Machine-learning estimates for materials that may not exist (not calculations)

compound; space group; system; method; remark; result
amorphous W52Zr48 oxide; -; -; ML-r²SCAN+rVV10; a learned potential made the glass; Young modulus 62 GPa
Hg in Ir at 500 K; -; -; ML-DFT-r2SCAN; -; grain boundary segregation free energy -1.02 eV
tetragonal Ni2Al19Y8La; I4/mmm, tetragonal; -; ML-DFT-r2SCAN; -; incompressibility 81 GPa
rhombohedral GaCuAg2S4; R-3m, rhombohedral; -; ML-DFT-r2SCAN; without LO-TO splitting; highest Γ-point phonon frequency 320 cm-1
tetragonal BiGaNi2Ti2; I-42d, tetragonal; calculated at 300 K; ML-DFT-r2SCAN; -; lattice thermal conductivity κ_pure of isotopically pure material 9.9 W m-1 K-1
Ti7AsN5; Cmcm; -; ML-DFT-r2SCAN; -; plasma frequency 2.87 eV
ScB2; P6/mmm; (10-11) surface; ML-DFT-r2SCAN; -; ΔE_ads(OH) at the r²SCAN level -2.16 eV
P6_3mc ZnO(11-20)/F-43m BP(110) interface; -; -; ML-r²SCAN+rVV10; this method failed a lab check; W_sep 1.88 J/m2
Ir; Fm-3m; dilute Y solute; ML-DFT-r2SCAN; -; solution energy E_sol (elemental solute reference) -0.72 eV
IrO2(110)–ML TiS3 interface; -; -; ML-r²SCAN+rVV10; -; work per unit area to rigidly separate the interface 1.40 J/m2
Ba2AlSbN4; I-4c2; temperature: 300; ML-DFT-r2SCAN; -; κL (avg., isotopically pure, 300 K, r2SCAN-BTE) 4.7 W m-1 K-1
Ta3Bi on amorphous SiO2; -; -; ML-DFT-r2SCAN; "a learned potential made the glass; this method failed a lab check"; effective gate work function φm,eff 4.24 eV
amorphous As16Te46S38; -; -; ML-r²SCAN with HSE06's shift; "a learned potential made the glass; this method failed a lab check"; estimated Tauc gap 0.79 eV
amorphous Fe72Al14Hf14; -; -; ML-DFT-r2SCAN; "a learned potential made the glass; the modulus is about 15% above a fully relaxed glass's"; Young modulus 131 GPa
In0.6875Al0.0625Ga0.25As–HgCdS (Hg content 18.75%) heterointerface, strained to InP (001); -; -; ML-HSE06 + spin-orbit coupling; this method failed a lab check; valence band offset (In0.6875Al0.0625Ga0.25As relative to Hg0.1875Cd0.8125S) 1.17 eV
amorphous Ge22Te9Se39S30; -; -; ML-r²SCAN+rVV10; a learned potential made the glass; ΔE_form -0.13 eV/atom
monolayer GeSe on Os(10-10); -; -; ML-r²SCAN+rVV10 with HSE06 band edges; this method failed a lab check; barrier height ΦBn 0.76 eV
Ti3Al2Co2O12; I4/mmm; -; ML-DFT-HSE06; -; estimated energy gap 2.94 eV
monoclinic CoCaO3; C2/m, monoclinic; pair of Ca_Co and Co_Ca antisite defects, charge: 0; ML-DFT-r2SCAN; -; ΔE for site exchange of a nearby atom pair 3.63 eV
AgZn on a c-BN(110) substrate; -; -; ML-r²SCAN with HSE06 band edges; this method failed a lab check; barrier height ΦBn 2.01 eV
orthorhombic Fe2Mn3SiC; Cmcm, orthorhombic; (1 5 0) surface plane; ML-DFT-r2SCAN; -; vacuum work function 4.22 eV
tetragonal Mo4TcZr12N7; P-4, tetragonal; -; ML-DFT-r2SCAN; -; E_form -1.20 eV/atom
Y3Ge5 on a Ga2AsP(001) substrate; -; -; ML-r²SCAN with HSE06 band edges; this method failed a lab check; barrier height ΦBn 0.82 eV
orthorhombic Co4YSrO7; Cmc2_1, orthorhombic; -; ML-DFT-HSE06; -; optical dielectric constant 4.41
NaNdZr3Ti16O40; C2/c; -; ML-DFT-r2SCAN; -; incompressibility 130 GPa
amorphous Si0.8Nd0.2O1.9 on a ML MoTe2 substrate; -; -; ML-r²SCAN with hybrid band edges; "a learned potential made the glass; this method failed a lab check; 4f levels left out"; CBO (barrier for electrons) 2.16 eV
monoclinic GdSiSe3; P2_1/c, monoclinic; -; ML-DFT-r2SCAN; -; hole mass 1.47 m₀
a-SiO2/a-HfO2 heterostructure with a ternary oxide interlayer of 75 cation% Al and 25 cation% Ba; -; -; ML-DFT-r2SCAN; "a learned potential made the glass; this method failed a lab check; the HfO2 is largely crystalline"; change in threshold voltage -0.402 V
amorphous Cr54In37Sn9 oxide; -; -; ML-r²SCAN+rVV10; a learned potential made the glass; ΔE_form -2.06 eV/atom
Mo(110) on a CaMoO4(112) substrate; -; -; ML-r²SCAN+rVV10 with HSE06 band edges; -; barrier height ΦBn 0.60 eV
amorphous (Al2O3)0.649(La2O3)0.153(SiO2)0.198; -; -; ML-DFT-r2SCAN; a learned potential made the glass; energy of formation per atom -3.23 eV/atom
CdNpBr4; P2/m; -; ML-DFT-HSE06; -; estimated energy gap 1.44 eV